Crystal, Functional, Remark, Work of separation [J/m²]
"delafossite PtCoO2 (11-20) on top of α-Ta (100), coincidence cell 2", ML-r2SCAN+rVV10, this method failed a lab check, 4.7
face-centered cubic Rh (100) on top of M'-type GdTaO4 (001), ML-r2SCAN+rVV10, this method failed a lab check, 1.6
hexagonal MgTe (11-20) on top of cubic BaSnO3 (110), ML-r2SCAN+rVV10, this method failed a lab check, 1.2
cubic YB12 (110) on top of cuprite Cu2O (110), ML-r2SCAN+rVV10, this method failed a lab check, 2.9
F-43m GaP(110) on P42/mnm TiO2(110), ML-r2SCAN+rVV10, this method failed a lab check, 0.5
body-centered cubic Na (110) on top of tetragonal Ti4O5 (100), ML-r2SCAN+rVV10, this method failed a lab check, 1.0
rhombohedral Y6WO12 (11-20) on top of rhombohedral KLuS2 (0001), ML-r2SCAN+rVV10, this method failed a lab check, 1.2
monoclinic NdCuS2 (001) on top of cubic Si (100), ML-r2SCAN+rVV10, this method failed a lab check, 1.4
rhombohedral RbErO2 (0001) on top of monoclinic Zn2V2O7 (021), ML-r2SCAN+rVV10, this method failed a lab check, 0.5
hexagonal LaZn5 (10-10) on top of tetragonal CdAs2 (110), ML-r2SCAN+rVV10, this method failed a lab check, 1.8
cubic ScB12 (110) on top of anti-ThCr2Si2-type La2BiO2 (103), ML-r2SCAN+rVV10, this method failed a lab check, 1.9
tetragonal AlGaAs2 (100) [zincblende (110)] on top of hexagonal PtSb (10-10), ML-r2SCAN+rVV10, this method failed a lab check, 1.0